Predictions of a model fitted to DFT for known or invented materials (not simulated directly).

At the ML-r²SCAN level, crystalline V3NiC4 on amorphous ZrO2 (remark: a learned potential made the glass; this method failed a lab check) shows an effective work function of 4.39 eV. At the ML-r²SCAN level, largely disordered Al₃Cr/a-ZrO₂ (remark: a learned potential made the glass; this method failed a lab check) shows an effective work function of 3.61 eV. According to ML-r²SCAN, Pt₃La/a-HfSiO₄ (remark: a learned potential made the glass; this method failed a lab check) has an effective work function of 4.25 eV. According to ML-r²SCAN, AlTc on amorphous HfO2 (remark: a learned potential made the glass; this method failed a lab check) has an effective work function of 3.76 eV.